Properties predicted by machine learning for materials that may not exist (not first-principles results)

## LaCuO₂(01-12) (R-3m) on top of BiOF(001) (P4/nmm)
ML-r2SCAN+rVV10 with HSE06 band edges results
valence offset (film less substrate): 1.99 eV

## C₁₄H₁₀N₈S₂ in P-1, no. 2
ML-r2SCAN+rVV10 results
formation energy: 0.14 eV per atom

## Mg2EuBr6 in C2/m
ML-HSE06 results
predicted band gap: 3.31 eV

## CoAl(110)/Al₂SiO₅(101)
ML-r2SCAN+rVV10 results
remark: this method failed a lab check
work of separation: 0.87 J/m²

## Ta₂N(10-10) (P-31m)/PbTi₃O₇(001) (P2₁/m) stack
ML-r2SCAN+rVV10 results
remark: this method failed a lab check
work of separation: 2.78 J/m²

## La2NHCl2 in Ibam, Pr on La's site
an ML model of the study of a defect (r2SCAN, against HSE06's band edges) results
remark: further charges may be stable
defect's formation energy in mid-gap, under the growth that favours it: 0.15 eV

## MnPS in Pmn2₁, no. 31
ML-r2SCAN+D4 results
shear modulus: 48.5 GPa

## CaMg₂N₂(0001) (P-3m1) on top of AlAs(100) (F-43m), fit 2
ML-r2SCAN+rVV10 with HSE06 band edges results
valence offset (film less substrate): -0.37 eV

## AlCdLiP₂ in P-4m2, no. 115
ML-r2SCAN results
bulk modulus: 68 GPa

## non-crystalline (SiO₂)₀.₈₈(WO₃)₀.₁₂
ML-r2SCAN with HSE06's shift results
remark: a learned potential made the glass; this method failed a lab check
predicted Tauc gap: 5.09 eV

## C₁₂H₁₂B₂N₄ in P2₁/c, no. 14, (011) surface plane
ML-r2SCAN+rVV10 results
ionization energy: 5.66 eV

## CeTe₄Mo₃Se₁₂Br₄ in P2₁, no. 4, (101) surface plane
ML-r2SCAN+rVV10 results
surface energy: 0.25 J/m²

## non-crystalline Ge₀.₃₇Y₀.₃₅La₀.₂₁Ti₀.₀₇O₁.₀₄₇N₀.₄₄₉
ML-r2SCAN results
remark: a learned potential made the glass
formation energy: -2.52 eV/atom

## LaOSe in Cmce, no. 64, (100) surface plane
ML-r2SCAN results
ionization energy: 5.40 eV

## In₂Y₅Te in Pm, no. 6
ML-r2SCAN results
plasma frequency: 1.61 eV

## Zr₃Te(100) (I-4) on an AgSbF₆(100) (Ia-3) substrate
ML-r2SCAN+rVV10 with HSE06 band edges results
remark: this method failed a lab check
electron barrier: -0.03 eV

## Sn₃Ca₂O₈ in C2/m, no. 12, absolute temperature 300 K
ML-r2SCAN results
isotopically pure lattice thermal conductivity: 10.9 W/(m K)

## MgBe2N2 in P-3m1
ML-r2SCAN results
mean linear thermal expansion at 300 K: 8.4 ppm/K

## Ni₁₀V₁₈Sc₄Ge₃₉ in Im-3m, no. 229, (100) surface plane
ML-r2SCAN results
work function: 4.48 eV

## SnBiTe₂ in R-3m, no. 166
ML-r2SCAN+rVV10 results
plasma frequency: 6.89 eV

## Mg3TeSe2 in Imm2, (100) surface
ML-r2SCAN+rVV10 results
ionization energy: 6.19 eV

## In₆Rh₄Y in I-42m, no. 121
ML-r2SCAN results
shear modulus: 34.3 GPa

## CaSi₄O₉ in C2, no. 5, (100) surface plane
ML-r2SCAN results
surface energy: 1.45 J/m²

## Ag₉Hf₂Th in R-3m, no. 166
ML-r2SCAN results
bulk modulus: 110 GPa